Ca2GeO4(010) (Pbam) contacted by Cr(110)
functional: ML-r2SCAN+rVV10 with HSE06 band edges
remark: this method failed a lab check
p-type Schottky barrier: 3.79 eV

Fe3Cs2Te4 (Ibam), T/K = 300
functional: ML-r2SCAN+rVV10
median τ_ph (heat carriers): 10.5 ps

Pt2Rh3V3 (Pmmm)
functional: ML-DFT-r2SCAN
DOS at the Fermi level (SOC included): 0.70 per eV per atom

AgBS2 (Pna2_1)
functional: ML-DFT-r2SCAN
F_vib(298 K): 16 meV atom⁻¹

Sc2MgO4 (Fd-3m), T/K = 300
functional: ML-DFT-r2SCAN
median speed of heat-carrying phonons: 4.60 km s⁻¹

Au8Ba3P (P3m1)
functional: ML-DFT-r2SCAN
average imaginary part of the interband relative permittivity (800–2500 nm): 30.3

Sn2Ac2S5 (P-3m1)
functional: ML-r2SCAN shifted to the HSE06 gap with spin–orbit coupling
predicted excess of the optical onset over the energy gap: 0.256 eV

Na(110) on C49-type HfSi2(101)
functional: ML-r2SCAN+rVV10
interfacial spacing d: 2.00 Å

Zr2ZnY2F14 (C2/m)
functional: ML-DFT-r2SCAN
highest lattice vibrational frequency: 604 1/cm

ZrScAgSe4 (Imma)
functional: ML-r2SCAN+rVV10
maximum ω_LO(Γ): 281 1/cm

Ta2MgRa3O9 (P-3m1)
functional: ML-DFT-HSE06
index of refraction: 2.02

Mo4NbHf (Cmmm)
functional: ML-DFT-r2SCAN
predicted band gap in the presence of spin-orbit coupling: 0.00 eV

InHgCuTe3 (Cm)
functional: ML-r2SCAN+rVV10
F_vib(200 K): -23.0 meV atom⁻¹

Ta2TiN3 (R-3m)
functional: ML-DFT-r2SCAN
elastic tensor component C44: 189.2 GPa

Bi6Mg4O13 (Amm2)
functional: ML-DFT-r2SCAN
largest piezoelectric energy harvesting (PEH) figure of merit: 4.56 GPa

In4N3P (P-43m)
functional: ML-r2SCAN and r2SCAN+rVV10
index of refraction: 3.07